Approximate values from a learned model for known or invented materials (not calculations).

[ML-r2SCAN+rVV10] Cs3As4P3 (space group R3), at 300 K: monoisotopic lattice thermal conductivity = 0.3 W/mK
[ML-r2SCAN+rVV10] amorphous SnAsPTe (atomic ratio Sn:As:P:Te = 6:28:18:48) (remark: a learned potential made the glass): mass density ρ_m = 5.2 g/cm3
[ML-r2SCAN with HSE06's shift] amorphous Si₃₀.₆Ca₂Ge₁.₄O₆₆ (remark: a learned potential made the glass; this method failed a lab check): predicted E_g (Tauc) = 6.7 eV
[ML-r2SCAN with HSE06 band edges] VRh on InAs(001) (remark: this method failed a lab check): n-type Schottky barrier = -0.3 eV
[ML-r2SCAN+rVV10, averaged at 300 K] LuNb2BiO8 (space group P212121): ⟨m_h*⟩ = 4 m₀
[ML-r2SCAN and r2SCAN+rVV10] α-gallium germanium telluride: static dielectric constant κ = 12
[ML-r2SCAN meta-GGA] rhombohedral Ni₂Be₃Si(112̄0) surface (space group #160): energy of hydrogen adsorption with the regularized-restored SCAN (r²SCAN) functional = -0.6 eV
[ML-HSE06 + spin-orbit coupling] Si0.6875Ge0.3125/AlAs0.875Sb0.125 on GaAs(001) (remark: this method failed a lab check): ΔE_v (Si₀.₆₈₇₅Ge₀.₃₁₂₅ relative to AlAs₀.₈₇₅Sb₀.₁₂₅) = 0.4 eV
[ML-r2SCAN with HSE06 band edges] monoclinic CaZn₃O₄ (space group #8), vanadium at the Zn position (remark: further charges may be stable): (+/0) defect level above the top of the valence band = 3.0 eV
[ML-r2SCAN+rVV10] Cd (0001)/KCl (110) (remark: this method failed a lab check): work of separation W_sep = 0.3 J m⁻²
[ML-HSE06 hybrid DFT] ZnIn4As4S (space group R3m): formation energy from the elements = -0.4 eV per atom
[ML-r2SCAN meta-GGA] Fe24Te7Pt (space group R-3): predicted band gap = 0.0 eV